# Predictions of a model fitted to DFT for known or invented materials (not first-principles results)

Formula & Symmetry & Case & Method & Remark & Result \\
\hline
tetragonal LuHfPtO3F3 & P-42m, no. 111 & - & ML-r2SCAN meta-GGA & - & shear modulus 56 GPa \\
rhombohedral SnCu & R-3m, no. 166 & (02-21) surface plane & an ML model of the study of adsorption in HSE06+D4 (starting from r2SCAN+rVV10's structures) & - & HCOO adsorption energy (HSE06+D4) -1.32 eV \\
monoclinic CsSc13Ti6Se10O22 & P2/m, no. 10 & - & ML-DFT (PBEsol) & - & shear modulus 24.0 GPa \\
Co(0001) deposited on TiO2-terminated SrTiO3(001) & - & - & ML-r2SCAN+rVV10 & this method failed a lab check & reversible work per unit area to separate the interface into two free surfaces 1.51 J/m2 \\